Estimated by a model fitted to DFT

Compound  Functional  Remark  Result
Fm-3m LaMg3(110) on Fd-3m LuRh2(110)  surrogate r2SCAN+rVV10  -  interface separation energy 3.35 J/m²
YbSi<sub>2</sub> (11-20) (P6/mmm) deposited on ScGe (001) (Cmcm)  surrogate r2SCAN+rVV10  -  interface separation energy 1.57 J/m²
LaCd (111) (Pm-3m) deposited on NbPd<sub>3</sub> (001) (I4/mmm)  surrogate r2SCAN+rVV10  -  interface separation energy 2.78 J/m²
Pt<sub>3</sub>Ge (101) (I4/mcm) deposited on SrMg<sub>2</sub>Bi<sub>2</sub> (0001) (P-3m1)  surrogate r2SCAN+rVV10  this method failed a lab check: work of separation  interface separation energy 1.78 J/m²
Pb(111) on ZrSi(111) (FeB structure)  surrogate r2SCAN+rVV10  this method has passed no lab check, and failed one on pairs that react  work of interfacial separation per unit area 1.41 J/m²
CrSb (0001) (P6<sub>3</sub>/mmc) deposited on ZrS<sub>3</sub> (001) (P2<sub>1</sub>/m)  surrogate r2SCAN+rVV10  this method failed a lab check: work of separation  interface separation energy 1.42 J/m²
Co<sub>2</sub>MnSi (110) (Fm-3m) deposited on Ba<sub>2</sub>MgWO<sub>6</sub> (111) (Fm-3m)  surrogate r2SCAN+rVV10  this method failed a lab check: work of separation  interface separation energy 0.87 J/m²
CoSn (10-10) (P6/mmm) deposited on Ir (110) (Fm-3m)  surrogate r2SCAN+rVV10  -  interface separation energy 4.19 J/m²
I-4 Cu2ZnSnS4(001) on I41/amd In2S3(001)  surrogate r2SCAN+rVV10  -  interface separation energy 0.86 J/m²
Cmc21 BaZnF4(010) on P63/mmc WSe2(0001)  surrogate r2SCAN+rVV10  -  interface separation energy 0.25 J/m²
Pm-3m VRh3(110) on R-3m Sb2Te2Se(0001)  surrogate r2SCAN+rVV10  this method failed a lab check: work of separation  interface separation energy 1.91 J/m²
Hf<sub>5</sub>Ge<sub>3</sub> (10-11) (P6<sub>3</sub>/mcm) deposited on CdS (110) (F-43m)  surrogate r2SCAN+rVV10  this method failed a lab check: work of separation  interface separation energy 1.95 J/m²
ErAs (100) (Fm-3m) deposited on BaNbO<sub>3</sub> (100) (Pm-3m)  surrogate r2SCAN+rVV10  -  interface separation energy 2.17 J/m²
Pm-3m SrHg(111) on Fm-3m Au(100)  surrogate r2SCAN+rVV10  -  interface separation energy 2.08 J/m²
film of RuAl (110) on zinc blende-structured BN (110)  surrogate r2SCAN+rVV10  this method failed its lab check  work of interfacial separation per unit area 2.37 J/m²
PtCoO<sub>2</sub> (01-12) (R-3m) deposited on SrN<sub>6</sub> (011) (Fddd)  surrogate r2SCAN+rVV10  this method failed a lab check: work of separation  interface separation energy 0.95 J/m²